{"formula": "Nb2O5", "sg": "P21/c", "xc": "ML-DFT-HSE06", "ΔHf [eV/atom]": -2.74}
{"formula": "Fm-3m MgS(100)/I41/amd GdVO4(110)", "xc": "ML-r²SCAN+rVV10 with HSE06 band edges", "remark": "4f levels left out", "valence band lineup (MgS measured from GdVO4) [eV]": 2.87}